Within ML-r2SCAN, EuTiNi13B8 in Amm2 is found to have a plasma energy ħω_p of 2.15 eV.
Within ML-r2SCAN, Mg<sub>7</sub>Sc<sub>3</sub>Sb<sub>7</sub>Pd<sub>3</sub> in P4/nmm, no. 129 is found to have a plasma energy ħω_p of 2.31 eV.
Within ML-r2SCAN, Mg<sub>4</sub>MnZn<sub>3</sub>CrRh<sub>3</sub> in R-3m, no. 166 is found to have a plasma energy ħω_p of 3.43 eV.
Ta2Ga2CoReRh2 in Cmc21 was studied in ML-r2SCAN, where its plasma energy ħω_p equals 2.14 eV.